ML-r2SCAN+rVV10 predicts that amorphous Ge41Zn20Se39 (remark: a learned potential made the glass) has a material density of 4.95 g/cm3.

ML-r2SCAN+rVV10 predicts that amorphous Ge19S34Se34Te13 (remark: a learned potential made the glass) has an elastic modulus of 13.7 GPa.

ML-r2SCAN gives MnAl5 (Pmma) a plasma frequency of 3.65 eV.

ML-r2SCAN+rVV10 with HSE06 band edges gives Fm-3m BaO(100) with a R-3m CaGa2As2(10-14) overlayer a valence band step from the substrate to the film of 3.33 eV.

ML-r2SCAN+rVV10 gives amorphous gallium titanium oxynitride (Ga0.82Ti0.18O0.191N0.933) (remark: a learned potential made the glass) a material density of 5.12 g/cm3.

ML-r2SCAN predicts that a neutral K monovacancy (V_{K}) in K2AsSe (R-3m) (K-rich) has a defect formation enthalpy ΔH_f of 2.49 eV.

ML-r2SCAN+rVV10 with HSE06 band edges gives Fm-3m NiO(100) with an Ia-3d Y3Al5O12(110) overlayer a valence band step from the substrate to the film of -1.24 eV.

ML-r2SCAN, quasi-harmonic to first order gives Ca2AgGe3 (Fddd) an average linear CTE at 300 K (r2SCAN) of 15.1 ppm/K.

ML-r2SCAN predicts that the (001) surface of HoMoC2 (Pnma) has a surface energy σ of 1.91 J/m^2.

ML-r2SCAN+rVV10 with HSE06 band edges gives a film of Au(111) on SnO2(100) (rutile structure) an E_c − E_F at the interface of -0.34 eV.

ML-r2SCAN+rVV10 gives ML Bi2Te3 supported on Mg(10-10) an unrelaxed work of separation W_sep of 0.75 J/m^2.

ML-r2SCAN predicts that a neutral Os monovacancy (V_{Os}) in LaOs (Cmcm) (Os-rich) has a defect formation enthalpy ΔH_f of 0.68 eV.